Surrogate-model predictions

With ML-hybrid DFT (HSE06), we obtain for Ga(O)–Naᵢ in quartz (SiO₂) [P3₂21, No. 154] (remark: shallow levels aren't counted) a transition level below conduction band (+3/+2) of 6.41 eV. With ML-predicted hybrid DFT (HSE06), we obtain for Ge(Si)–Pd(Si) in zinc-blende SiC (remark: shallow levels aren't counted) a transition level below conduction band (0/-1) of 1.24 eV. Calculations on As(P)–Nb(Ga) in cubic GaP with estimated hybrid DFT (HSE06) (remark: shallow levels aren't counted) yield a transition level below conduction band (0/-1) of 0.15 eV. With surrogate hybrid DFT (HSE06), we obtain for C(O)–Sn(Hf) in ferroelectric orthorhombic HfO₂ (remark: shallow levels aren't counted) a transition level below conduction band (+4/+2) of 3.3 eV. With ML-estimated hybrid DFT (HSE06), we obtain for Sb(Ge)–Crᵢ in zinc-blende Si₀.₅Ge₀.₅ (ordered alloy) (remark: shallow levels aren't counted) a transition level below conduction band (+1/0) of 0.06 eV. With ML-predicted hybrid DFT (HSE06), we obtain for C(Al)–Sn(Al) in α-Al₂O₃ (remark: shallow levels aren't counted) a transition level below conduction band (-2/-3) of 1.97 eV. With ML-predicted hybrid DFT (HSE06), we obtain for Al(Sn)–B(Sn) in rutile SnO₂ [P4₂/mnm, No. 136] (remark: shallow levels aren't counted) a transition level below conduction band (+1/0) of 2.28 eV. With surrogate hybrid DFT (HSE06), we obtain for Si(Zr)–W(Zr) in monoclinic ZrO₂ [P2₁/c, No. 14] (remark: shallow levels aren't counted) a transition level below conduction band (+1/0) of 1.48 eV.